# Learned estimates of DFT results

* Pt3Pd3Mg2 (Cm, monoclinic): ML-DFT (r2SCAN) rigidity modulus 61 GPa
* W31TiO48 (R3, rhombohedral): ML-r²SCAN+U rigidity modulus 72 GPa
* Ca2MgIn3Ga4 (C2/m): ML-DFT (r2SCAN) rigidity modulus 20.7 GPa
* Ir2CeB2C (I4/mmm, tetragonal): ML-DFT (r2SCAN) rigidity modulus 83 GPa
* Fe3Cr2Ti7O19 (P4/m, tetragonal): ML-r²SCAN+U rigidity modulus 79 GPa
* PrTa3O9 (P21/m): ML-DFT (r2SCAN) rigidity modulus 88 GPa
* CuNi2Sc5 (I4/mcm, tetragonal): ML-DFT (r2SCAN) rigidity modulus 16.5 GPa
* ZrBi3Au4O8 (R-3m): ML-DFT (r2SCAN) rigidity modulus 21.6 GPa
* WNp2Yb2O9 (P63, hexagonal): ML-DFT (r2SCAN) rigidity modulus 65 GPa
* YPO2F2 (Cm, monoclinic): ML-r²SCAN+rVV10 rigidity modulus 27.4 GPa
* CaSe4Sn6 (I-42m, tetragonal): ML-DFT (r2SCAN) rigidity modulus 11.7 GPa
* VCs2OHF5 (Imm2, orthorhombic): ML-r²SCAN+rVV10 rigidity modulus 12.4 GPa
* Sc2GeSiO2 (P-4m2, tetragonal): ML-DFT (r2SCAN) rigidity modulus 58 GPa
* ZnBiCa2O5 (Cmc21, orthorhombic): ML-DFT (r2SCAN) rigidity modulus 44.1 GPa
* YAgCs2Br6 (Fm-3m, cubic): ML-r²SCAN+rVV10 rigidity modulus 10.6 GPa
* Y3Mg3PdGa2 (P-62m): ML-DFT (r2SCAN) rigidity modulus 39.5 GPa